Properties predicted by machine learning for possibly hypothetical materials:

Q: What does ML-HSE06 + SOC give for InAs0.25P0.75/In0.8125Al0.0625Ga0.125As0.5P0.5 on InP(001) (remark: this method failed a lab check)?
A: The valence band step from In0.8125Al0.0625Ga0.125As0.5P0.5 to InAs0.25P0.75 is -0.1 eV.

Q: What does ML-DFT-r2SCAN give for amorphous Al70Ca30 oxynitride with 39% N (remark: a learned potential made the glass)?
A: The zero-frequency dielectric constant is 11.

Q: What does ML-DFT-r2SCAN give for rhombohedral TiAl6NiO12 in R3c?
A: The electron effective mass m* is 16 m₀.

Task: estimate the ML-r²SCAN+rVV10 with HSE06 band edges result for I-43m Li3NbO4(100) on F-43m BeSe(110).
Answer: valence band step from BeSe to Li3NbO4 -2.5 eV